MnPd3GaSb (space group P3m1), (0001) surface by ML-r²SCAN → ΔE_NH2* (r2SCAN) 0.08 eV
BaPdAu2 (001) (space group I-4m2, #119) by ML-r²SCAN → N adsorption energy (r2SCAN) 1.65 eV
La5Ni2Ge (001) (space group I4/mcm, #140) by ML-RPBE → *CO adsorption energy ΔE from RPBE -1.95 eV
Y2V3Ir3Rh28 (311) (space group P-43m, #215) by ML-RPBE → *CH3 adsorption energy ΔE from RPBE 0.35 eV
fluorite-type MnF2 (111) by an ML model of the study of adsorption in HSE06+D4 (starting from r2SCAN's structures) → HSE06-D4 adsorption energy of CO -0.30 eV
MnNi6As (001) (space group P4/mmm, #123) by an ML model of the study of adsorption in HSE06 (starting from r2SCAN's structures) → hybrid-DFT (HSE06) adsorption energy for *H -0.66 eV
W2Ni3Ge (11-20) (space group P63/mmc, #194) by ML-RPBE → energy of nitrogen adsorption with the revised Perdew–Burke–Ernzerhof (RPBE) functional -1.22 eV
Sc2Ni3Si5 (021) (space group Ibam, #72) by ML-RPBE → *COOH adsorption energy ΔE from RPBE -1.00 eV
TaMg3 (111) (space group Pm-3m, #221) by ML-BEEF-vdW, on RPBE's structures → adsorption energy ΔE_O calculated with the BEEF-vdW functional -2.39 eV
C16H10AuN6NaS6 (010) (space group P21/c, #14) by ML-RPBE → energy of chlorine adsorption with the revised Perdew–Burke–Ernzerhof (RPBE) functional 0.17 eV
Th2ZrNbSb2 (001) (space group P-4m2, #115) by ML-RPBE → energy of oxygen adsorption with the revised Perdew–Burke–Ernzerhof (RPBE) functional -1.87 eV
YIr5PtZnGa4 (space group Imm2), (010) surface by an ML model of the study of adsorption in HSE06+D4 (starting from r2SCAN's structures) → ΔE_H* (HSE06+D4) -1.01 eV
KRb2ZnAt3S (211) (space group F-43m, #216) by ML-RPBE → energy of hydrogen adsorption with the revised Perdew–Burke–Ernzerhof (RPBE) functional 0.88 eV
Sc2AgTl (space group Fm-3m), (110) surface by ML-RPBE → *OH adsorption energy ΔE from RPBE -2.08 eV
Mn3Co8Si5 (space group Pm-3m), (210) surface by an ML model of the study of adsorption in HSE06+D4 (starting from r2SCAN's structures) → HSE06-D4 adsorption energy of CO -2.27 eV
shandite-type Pd3Tl2S2 (0001) by ML-r²SCAN → O adsorption energy (r2SCAN) 1.72 eV